Estimates, from a fitted model

# ML-estimated electrical resistivity [μΩ cm]; ML-estimated melting point [K]; ML-estimated volume per atom [Å³/atom]; ML-estimated formation enthalpy [eV/atom]; ML-estimated coefficient of thermal conductivity [W/(m K)]
Au6P5Sr2 43.2 1161 20.4 -0.46 15.3
Mn5P2Sn 239 1303 14.06 -0.39 4.21
Zn2Cu 5.5 900 13.62 -0.11 137
Ag3Mn 12.6 1220 17.02 0.03 60
As7Cu8K2Sb6Sr6 97 1175 24.4 -0.62 5.5
Sc0.85Mg0.15 [P63/mmc] 74 1491 24.6 -0.12 13.0
ZnNi2As1.6P0.4 35.7 1192 14.34 -0.36 22.5
BCeGe 87 1957 18.10 -0.76 5.2
NaCl-type thulium monophosphide 56 2932 21.8 -1.7 9.6
GePt3Sm 125 1678 17.98 -0.9 7.2
Ho0.95Lu0.05Ir 19.8 2205 19.31 -0.8 39.3
AlFeB4 48.4 1702 7.93 -0.27 26.0
K0.95Pb0.1Co1.9Se2 286 1172 20.9 -0.59 1.21
Nb2.4Ta0.6Ge [Pm-3n] 93 2261 17.17 -0.29 12.2
Fe3Sn2Se2 550 1039 18.00 -0.26 1.65
Ca4Al23Ni6 21.0 1281 16.99 -0.43 38.4